Estimated by a model fitted to DFT

Compound & Method & Remark & Work of separation [J/m²] \\
\hline
K$_{2}$Se$_{3}$(010) (Cmc2$_{1}$) covered by NbPd$_{3}$(001) (I4/mmm) & surrogate r²SCAN+rVV10 & this method failed a lab check: work of separation & 2.79 \\
TaRu(101) (P4/mmm) covered by Nb$_{2}$Se(100) (C2/m) & surrogate r²SCAN+rVV10 & - & 2.9 \\
Pm-3m Sr3BiN(110) on P-4m2 CdZnTe2(112) [zincblende (110)] & surrogate r²SCAN+rVV10 & - & 0.7 \\
Ru(10-10) (P6$_{3}$/mmc) covered by ZrB$_{2}$(0001) (P6/mmm) & surrogate r²SCAN+rVV10 & - & 5.78 \\